{"formula": "AgInSe₂", "sg": "I4̄2d", "case": "silver-site vacancy", "xc": "ML-DFT-HSE06", "remark": "further charges may be stable", "transition level above valence band (0/-1) [eV]": 0.04}
{"formula": "monoclinic ZnWO₄", "case": "nitrogen at the oxygen position", "xc": "ML-r²SCAN with HSE06 band edges", "remark": "further charges may be stable", "transition level above valence band (0/-1) [eV]": 1.79}
{"formula": "MgSiAsP", "sg": "Cc", "case": "aluminum at the silicon position", "xc": "ML-DFT-HSE06", "remark": "further charges may be stable", "transition level above valence band (0/-1) [eV]": 0.08}
{"formula": "ZrO2", "sg": "Pca21", "case": "Ni on Zr's site", "xc": "ML-r²SCAN with HSE06 band edges", "remark": "further charges may be stable", "transition level above valence band (0/-1) [eV]": 1.38}